Estimates for ideal, clean interfaces

Formula & Theory & Remark & Work of separation [J/m²] \\
\hline
ZnS(100) (F-43m) on YTaO$_{4}$(001) (P2/c) & ML-r2SCAN+rVV10 & - & 1.16 \\
Na(110) bonded to MoC(10−10) & ML-r2SCAN+rVV10 & this method has passed no lab check, and failed one on pairs that react & 1.78 \\